Surrogate-model predictions

estimated r2SCAN+rVV10 predicts that I4/mcm Co2B(101) on Pm-3m LaSn3(100) has a W_sep of 2.8 J m⁻².
estimated r2SCAN+rVV10 predicts that Sn (101) (I41/amd)/Hf (10-10) (P63/mmc) has a W_sep of 2.9 J m⁻².